Values estimated by a neural network for possibly hypothetical materials.

[ML-r²SCAN+rVV10] Sr3SbN (space group No. 194), for T = 300 K: 50% thermal conductivity accumulation frequency = 64.6 cm⁻¹
[ML-r²SCAN+U+rVV10] RbCrS3 (space group No. 2), for T = 300 K: 50% thermal conductivity accumulation frequency = 42.9 cm⁻¹
[ML-r²SCAN+rVV10] Rb2Si2S5 (space group No. 15), for T = 300 K: 50% thermal conductivity accumulation frequency = 23.5 cm⁻¹
[ML-r²SCAN+U] Mn2NiO2 (space group No. 15), for T = 300 K: 50% thermal conductivity accumulation frequency = 71.2 cm⁻¹
[ML-DFT (r2SCAN)] CsSiAsTe (space group No. 15), for T = 300 K: 50% thermal conductivity accumulation frequency = 38.8 cm⁻¹
[ML-DFT (r2SCAN)] strontium orthotellurate (space group No. 14), for T = 300 K: 50% thermal conductivity accumulation frequency = 52.9 cm⁻¹
[ML-r²SCAN+rVV10] Ra9Ta10Sn3O19 (space group No. 160), for T = 300 K: 50% thermal conductivity accumulation frequency = 42.6 cm⁻¹
[ML-r²SCAN+rVV10] DyBaAsS4 (space group No. 11), for T = 300 K: 50% thermal conductivity accumulation frequency = 34.1 cm⁻¹
[ML-r²SCAN+rVV10] Sn3AsI2Cl (space group Pm), at 300 K: 50% thermal conductivity accumulation frequency = 29.7 cm⁻¹
[ML-DFT (r2SCAN)] Pb7Mn2Si6O21 (space group No. 121), for T = 300 K: 50% thermal conductivity accumulation frequency = 30.0 cm⁻¹
[ML-DFT (r2SCAN)] Ca6InB3Se3S9 (space group No. 60), for T = 300 K: 50% thermal conductivity accumulation frequency = 40.3 cm⁻¹
[ML-r²SCAN+rVV10] MgAu2S2 (space group No. 152), for T = 300 K: 50% thermal conductivity accumulation frequency = 27.9 cm⁻¹
[ML-r²SCAN+U] SrMo2O4 (space group No. 227), for T = 300 K: 50% thermal conductivity accumulation frequency = 57.1 cm⁻¹
[ML-DFT (r2SCAN)] SrPt2S3 (space group No. 92), for T = 300 K: 50% thermal conductivity accumulation frequency = 41.0 cm⁻¹
[ML-r²SCAN+U] Fe7RuO12 (space group No. 146), for T = 300 K: 50% thermal conductivity accumulation frequency = 71.7 cm⁻¹
[ML-DFT (r2SCAN)] ScIn2AlO6 (space group No. 15), for T = 300 K: 50% thermal conductivity accumulation frequency = 59.3 cm⁻¹